Formula; Space group; Theory; Remark; Result
amorphous 78.8SiO2·21.2Ta2O5; -; ML-r2SCAN; a learned potential made the glass; formation energy E_f -2.92 eV per atom
Fd-3m Fe3O4(100) on Cmcm ZrSi2(010); -; ML-r²SCAN+rVV10; this method failed a lab check; ideal work of separation (W_sep) 2.94 J/m2
barium gallate (BaGa2O4); P21, no. 4; ML-HSE06; -; electronic contribution to the dielectric constant 3.07
Er2Pt deposited on AlGaAs2(001); -; ML-r²SCAN with HSE06 band edges; "this method failed a lab check; 4f levels left out"; electron Schottky barrier 0.50 eV